Estimates, from a fitted model

For each compound: ML-estimated volume resistivity [μΩ cm]; ML-estimated Debye temperature θ_D [kelvin]; ML-estimated heat of formation [eV atom⁻¹]; ML-estimated Hill shear modulus [GPa]; ML-estimated volume per atom [Å³]
NiFe2Te4 190 217 -0.21 26 21
NaSc3N 130 424 -0.82 43 19.3
Ga9Co2Yb 30 300 -0.36 49 16.4
Zr0.39W0.61C 72 571 -0.50 190 11.1
Pd2TlS2 110 174 -0.38 17 20
NdAl4Si2Au 44 371 -0.50 48 19.4
Ga2AlHf6 73 274 -0.42 64 20
Fe2SiC 76 587 -0.20 110 10.0
NiDy6Te2 200 191 -0.86 26 26
Mn5GeB2 150 537 -0.32 110 10.6
Fe2InC 120 378 0.06 73 12.2
Mn0.01Co0.99Te1.77 100 269 -0.25 40 21
YGe2Pd2 (I4/mmm, No. 139) 35 288 -0.83 39 18.0
NiTaSe2 320 213 -0.73 31 18.4
RbHf2N 58 199 -0.78 30 23
Co2FeTe4 180 244 -0.21 34 20
BaLu2B8CoCu3 51 484 -0.43 90 12.1
PbZr 74 206 -0.45 39 23
ScZrB2Ni2 47 519 -0.72 90 12.3
Zr3B2 50 441 -0.68 90 15.4
Pt2Ge 12 236 -0.39 54 16.1
Cu5Si 11 367 -0.07 55 11.8
PrNi2In2C 52 284 -0.38 48 16.8
V2B 23 788 -0.60 180 10.6
Ce2.76Gd0.24InO0.87 90 211 -1.40 35 26
AlCd3 9 186 0.02 15 20
Bi3.96P0.04Ir 200 123 -0.04 19 29
Al2Mo2C 90 449 -0.29 100 13.4
InNi0.06Rh0.94 26 279 -0.51 51 16.2
NaGe15 63 296 0.00 30 22
Dy6Te2Pt 190 188 -1.06 29 27
NiZrSi 190 512 -0.94 100 14.9